Estimates, from a fitted model

Columns: ML-estimated shear modulus [GPa]; ML-estimated linear thermal expansion coefficient [ppm/K]; ML-estimated hardness H [GPa]; ML-estimated modulus of elasticity [gigapascals]
AlN3Zr4: 110 8.6 2.82 270
Cu2O4Pd: 42 8.2 6.2 110
FFeZr: 64 11.5 7.8 170
Ni3.04Al0.704Si0.176Ta0.08: 90 12.0 4.50 230
Fe3Si2 (space group R-3m): 79 12.4 10.5 220
CdO4Se: 27 10.6 2.59 71
Cd0.4Mg1.6Si0.44Sn0.55Bi0.01: 35 15.2 3.48 80
Mg3Pt1.5Co0.5Ga7: 42 16.5 4.71 110
Fe2GeS4: 31 12.8 2.88 80
V1.9Ta0.1AlC: 120 8.6 8.8 280
Ru0.5Ir0.5 (space group #225): 200 6.5 2.85 490
AgCaN: 45 14.4 3.49 110
Al0.8Ni6.32W0.8712V0.0088: 90 10.6 4.87 250
Cd4NaSb3: 9 23.6 0.96 24
AlO3Ta4: 100 7.5 9.0 250
Ba3Ni3O16P4: 40 12.4 5.9 100
LaNiS2: 39 15.7 3.08 100
Ti2AlC0.2N0.8: 120 8.5 4.54 280
Ba2Ta6Se2O21: 53 6.6 6.2 140
Bi2Cr0.1Ga0.9SbO7: 49 7.7 5.4 130
Al0.784Hg0.016Co6.32W0.88: 100 10.9 4.96 260
ZnTeO4: 73 7.3 7.4 190
Ir3LuV33: 62 8.3 5.9 160
AlGeMo: 100 9.8 6.7 250